La₆P₅Se (space group C2/m) by ML-r2SCAN+rVV10 => predicted band gap 0.0 eV
Sb₄S₃ (space group R3̄m), V_Sb migration, path: the easiest by ML-r2SCAN+rVV10 on a learned potential's paths => migration barrier 0.9 eV
Tl₈NpS₆ (space group R3̄) by ML-r2SCAN and r2SCAN+rVV10 => static dielectric constant 24
SrMg2O3 (space group C2/m) by ML-r2SCAN+rVV10 => mean linear thermal expansion at 300 K 13 ppm/K
Li₂MnO₂ (111) (space group Ibca) by ML-r2SCAN+U+rVV10 => ionization energy 3.2 eV
In (space group I4/mmm), dilute Ag solute by ML-r2SCAN meta-GGA => heat of solution from its element 0.3 eV
Ba₅CrCo₅ (111) (space group P1) by ML-r2SCAN+rVV10 => surface energy 0.4 J/m²
β-(Sc₀.₇₅Lu₀.₂₅)₂O₃–β-(Al₀.₇₅Ga₀.₂₅)₂O₃ heterointerface, pseudomorphic on β-Al₁.₅In₀.₅O₃(2̄01) by an ML model of a dielectric-dependent hybrid + spin-orbit coupling (remark: this method failed a lab check) => hole barrier from the first layer into the second 0.8 eV
amorphous As80Er20 oxynitride with 9% N by an ML model of a learned potential => density 4.4 g/cm³
PbF₄(001) [I4/mmm]/WC(101̄0) [P6̄m2] interface by ML-r2SCAN+rVV10 (remark: this method failed a lab check) => work of separation 1.3 J/m²
Zn₀.₁₂₅Cd₀.₈₇₅Se₀.₈₇₅Te₀.₁₂₅–InAsP (P fraction 0.875) heterointerface, pseudomorphic on GaAs(001) by ML-HSE06 + spin-orbit coupling (remark: this method failed a lab check) => electron barrier from the first layer into the second 0.2 eV
SrGe (space group Cmcm) by ML-optB86b-vdW => formation energy -0.7 eV per atom
Pr₂₈Zn₁₃CrNi₂₁ (space group Pmm2) by ML-r2SCAN meta-GGA => shear modulus 22 GPa
MgLa on InAlAs2(001) by ML-r2SCAN with HSE06 band edges (remark: this method failed a lab check) => electron barrier 0.1 eV
Cu(001) in contact with Pt₂Si(112) (ThH2 structure) by ML-r2SCAN+rVV10 (remark: this method failed a lab check) => work of separation 3.2 J/m²
Gd8Co3B21O48 (space group P-1) by ML-r2SCAN meta-GGA => bulk modulus 162 GPa
PrAgS₂ (space group P2₁/c), at T = 300 K by ML-r2SCAN meta-GGA => isotopically pure lattice thermal conductivity 1.1 W/(m K)
C₁₂H₁₂Ho₂N₂O₁₆ (space group P1̄) by ML-HSE06 hybrid DFT => electronic permittivity 2.7
Tl₂MoBrCl₅ (space group I4mm) by ML-r2SCAN+U+rVV10 => hole mass 1.8 m_e
Sc₅Si₃(0001) [P6₃/mcm] contact on Ca₂GeO₄(101) [Pnma] by ML-r2SCAN+rVV10 with HSE06 band edges (remark: this method failed a lab check) => electron barrier 0.4 eV
W₃Ti₂Sb₃ (101̄0) (space group P6₃/mcm) by ML-r2SCAN meta-GGA => work function 4.4 eV
monolayer TiS3 on VN(100) by ML-r2SCAN+rVV10 with HSE06 band edges (remark: this method failed a lab check) => electron barrier 0.1 eV
Ba₃Sn₂ (space group P4₃2₁2), tin vacancy (V_Sn), growth conditions giving the lowest defect formation energy by ML-r2SCAN with HSE06 band edges (remark: further charges may be stable) => formation energy with Fermi level in mid gap 1.2 eV
TiNbSnC (space group P6̄m2) by ML-r2SCAN meta-GGA => shear modulus 87 GPa